Properties predicted by machine learning for possibly hypothetical materials:

formula	space group	theory	ρ0λ along the best axis [×10⁻¹⁶ Ω m²]
hexagonal Ti2N2S	#194	ML-r2SCAN meta-GGA	352
orthorhombic Sr4Ho2Cu8MoO17	#47	ML-r2SCAN meta-GGA	21
hexagonal Sc4N2SbP	#187	ML-r2SCAN meta-GGA	13
orthorhombic Al2Cr3Zn	#38	ML-r2SCAN meta-GGA	33